Estimated by a model fitted to DFT

Task: estimate the surrogate HSE result for Mg on Hf's site next to Ni on Hf's site in monoclinic HfO2 (space group P21/c) (remark: shallow levels aren't counted).
Answer: (3−/4−) CTL above the VBM 2.25 eV

Task: estimate the ML-HSE result for Ga on the Zr site complexed with a Zr-site vacancy in m-ZrO2 (remark: shallow levels aren't counted).
Answer: (3−/5−) CTL above the VBM 2.34 eV

Task: estimate the surrogate HSE result for O on N's site next to Sr on B's site in h-BN (space group P63/mmc).
Answer: E_bind for neutral pair from neutral constituents (positive means attraction) 6.44 eV

Task: estimate the ML-HSE result for B on the Si site complexed with Sn on the C site in 4H-SiC (remark: shallow levels aren't counted).
Answer: (0/−) CTL above the VBM 1.56 eV

Q: What does estimated HSE give for Re on the Al site complexed with S on the O site in θ-Al2O3 (space group C2/m, No. 12)?
A: The E_bind for (Re_Al–S_O)⁴⁺ formed from Re_Al²⁺ + S_O²⁺ (positive means attraction) is -1.57 eV.

Q: What does estimated HSE give for a substitutional Li impurity complexed with a Mn interstitial defect in diamond (C) (remark: shallow levels aren't counted)?
A: The (−/2−) CTL above the VBM is 4.13 eV.

Q: What does ML-estimated HSE give for In on the Al site complexed with Te on the N site in wurtzite AlN (space group P6_3mc, No. 186) (remark: shallow levels aren't counted)?
A: The (0/−) CTL above the VBM is 5.36 eV.

Task: estimate the ML-r²SCAN result for V_N-mediated Lu_N diffusion in ZrN (space group Fm-3m, No. 225) (rock-salt).
Answer: migration barrier 3.78 eV

Task: estimate the ML-HSE result for Si on the O site complexed with Ta on the Zr site in HfZrO4 (space group Pc, No. 7) (compositionally ordered alloy).
Answer: E_bind for (Si_O–Ta_Zr)³⁺ formed from Si_O²⁺ + Ta_Zr⁺ (positive means attraction) 0.34 eV

Q: What does ML-estimated HSE give for La on Ga's site next to W on Ga's site in wurtzite GaN (space group P63mc)?
A: The E_bind for (La_Ga–W_Ga)²⁺ formed from La_Ga⁰ + W_Ga²⁺ (positive means attraction) is 0.27 eV.

Q: What does ML-predicted HSE give for V_Si-mediated Ba_Si diffusion in Si (space group Fd-3m, No. 227) (diamond-cubic, 2- charge state)?
A: The migration barrier is 2.7 eV.

Q: What does estimated HSE give for Si on the Ce site complexed with Ta on the Ce site in ceria (CeO2) (space group Fm-3m, No. 225)?
A: The E_bind for neutral pair from neutral constituents (positive means attraction) is 0.34 eV.

Q: What does ML-estimated HSE give for Be on the Ga site complexed with Y on the Ga site in beta-Ga2O3?
A: The E_bind for (Be_Ga–Y_Ga)⁻ formed from Be_Ga⁻ + Y_Ga⁰ (positive means attraction) is 0.26 eV.

Q: What does surrogate r²SCAN give for B migration by the interstitial mechanism in GeO2 (space group P3121) (α-quartz, charge -1)?
A: The migration barrier is 2.04 eV.

Task: estimate the estimated HSE result for Mg on Si's site next to Sn on Ge's site in zinc-blende SiGe (space group F-43m) (an ordered alloy) (remark: shallow levels aren't counted).
Answer: (0/−) CTL above the VBM 0.27 eV

Q: What does surrogate HSE give for Nb on the Si site complexed with Te on the O site in alpha-quartz SiO2 (remark: shallow levels aren't counted)?
A: The (0/−) CTL above the VBM is 5.76 eV.

Task: estimate the estimated r²SCAN result for Si migration by the interstitial mechanism in BAs (space group F-43m) (zinc-blende, charge 0).
Answer: migration barrier 1.28 eV

Q: What does ML-estimated r²SCAN give for V_Zn-mediated Li_Zn diffusion in ZnS (space group F-43m, No. 216) (zinc-blende, 3- charge state)?
A: The migration barrier is 1.16 eV.

Q: What does ML-estimated HSE give for Hf on the Si site complexed with Re on the Si site in beta-Si3N4 (space group P6_3/m, No. 176)?
A: The E_bind for (Hf_Si–Re_Si)²⁻ formed from Hf_Si⁻ + Re_Si⁻ (positive means attraction) is 0.68 eV.

Task: estimate the ML-HSE result for As on Sn's site next to Ga on Sn's site in alpha-SnO (space group P4/nmm).
Answer: E_bind for (As_Sn–Ga_Sn)⁺ formed from As_Sn⁺ + Ga_Sn⁰ (positive means attraction) 0.15 eV

Task: estimate the ML-estimated HSE result for C on the O site complexed with Li on the Mg site in MgO (space group Fm-3m, No. 225).
Answer: E_bind for (C_O–Li_Mg)²⁻ formed from C_O⁻ + Li_Mg⁻ (positive means attraction) -0.53 eV

Q: What does estimated HSE give for a C interstitial defect complexed with a Ni interstitial defect in zinc-blende GaAs (space group F-43m, No. 216) (remark: shallow levels aren't counted)?
A: The (0/−) CTL above the VBM is 1.06 eV.

Q: What does ML-predicted HSE give for Cl on the Te site complexed with Zr on the Cd site in zinc-blende CdTe?
A: The E_bind for Fermi energy at the valence band edge (positive means attraction) is -0.58 eV.

Task: estimate the ML-HSE result for Na on the Ga site complexed with the Ga self-interstitial in CuAu-I ordered InGaAs2 (space group P-4m2, No. 115) (compositionally ordered alloy).
Answer: E_bind for neutral pair from neutral constituents (positive means attraction) 2.77 eV